| Formula | Space group | Functional | Result |
|---|---|---|---|
| In4V9 | #87 | ML-r2SCAN | Poisson ratio 0.253 |
| Bi7Pt2RhZr | #164 | ML-r²SCAN+rVV10 | unscreened plasma energy of free electrons 3.85 eV |
| Mg8O16V5 | #12 | ML-r²SCAN+U shifted to the HSE06 gap | refractive index at 589 nm (along c) 1.97 |
| AgF4H3 | #167 | ML-r²SCAN shifted to the HSE06 gap | birefringence at long wavelengths 0.027 |